Approximate values from a learned model (not first-principles results):

Sr3NiPdO6 (space group R-3c) | ML-r2SCAN+U | mean sound speed: 3.66 km/s
Sc<sub>3</sub>BP<sub>15</sub>N (space group P4/mcc, No. 124) | ML-r²SCAN | mean sound speed: 4.60 km/s
InPt<sub>6</sub>Co (space group P4/mmm, No. 123) | ML-r²SCAN | mean sound speed: 2.27 km/s
InGeBSb<sub>4</sub>Se<sub>6</sub> (space group P-1, No. 2) | ML-r²SCAN | mean sound speed: 1.61 km/s
ZrLaO<sub>2</sub>N (space group I2<sub>1</sub>2<sub>1</sub>2<sub>1</sub>, No. 24) | ML-r²SCAN | mean sound speed: 4.11 km/s
Ta<sub>3</sub>InCa<sub>3</sub>N<sub>8</sub> (space group R-3m, No. 166) | ML-r²SCAN | mean sound speed: 4.43 km/s
CrAlBa<sub>2</sub>Te<sub>5</sub> (space group Cmc2<sub>1</sub>, No. 36) | ML-r2SCAN+rVV10 | mean sound speed: 1.98 km/s
Ge<sub>2</sub>MgNb (space group Cmmm, No. 65) | ML-r²SCAN | mean sound speed: 3.45 km/s